Approximate values from a learned model for materials that may not exist (not first-principles results):

With ML-r2SCAN+U, we obtain for EuCrO$_3$ (Pnma) a B$_0$ of 192 GPa. Calculations on Ba2CdB6O12 (R-3) with ML-r2SCAN+rVV10 yield a B$_0$ of 66 GPa. With ML-r2SCAN+rVV10, we obtain for KZrTeSF (C2/c) a B$_0$ of 32 GPa. With ML-DFT (r2SCAN), we obtain for Fr$_2$Sn$_6$Se$_3$O$_{17}$ (P1) a B$_0$ of 27 GPa.